Estimated by a model fitted to DFT

We ran ML-estimated HSE06 on a nearest-neighbor pair of substitutional N on the O sublattice and Be replacing an Al atom in alpha-Al2O3 (R-3c) (remark: shallow levels aren't counted) and found that its energy of the +1/0 transition above the valence band top is 2.02 eV. When P substituting for Si paired with Cu occupying one Si site at nearest-neighbour distance in alpha-quartz SiO2 (P3221) is calculated with ML-HSE06, the binding energy for E_F pinned at mid-gap is 2.44 eV. We ran estimated HSE06 on the Zn_La-V_O complex in hexagonal La2O3 (P-3m1) (remark: shallow levels aren't counted) and found that its -2/-3 level below the conduction band minimum is 0.49 eV. We ran ML-HSE06 on the Ba_Ga-F_i pair in In0.5Ga0.5As, with In and Ga in alternate (001) planes (the real alloy is mostly random) and found that its binding energy for E_F pinned at mid-gap is 0.78 eV. When a F_N substitution next to a V_N vacancy in wurtzite GaN (P63mc) is calculated with ML-estimated HSE06 (remark: shallow levels aren't counted), the thermodynamic +3/+1 level above the valence band is 1.97 eV. We ran surrogate HSE06 on the Al_Zn-Ta_Ga pair in InGaZnO4 (P2/m) (an ordered alloy) and found that its binding energy (positive if they attract) (between neutral defects) is -0.54 eV. When Sb at a site normally held by Ge in the first coordination shell of P on the O sublattice in rutile GeO2 is calculated with ML-HSE06, the binding energy evaluated at mid-gap is 0.35 eV. We ran ML-HSE06 on a complex of Sc substituting for Ga and a Ga atom at an interstitial site in monoclinic Ga2O3 (remark: shallow levels aren't counted) and found that its ε(+3/+1) referenced to the valence band edge is 3.64 eV.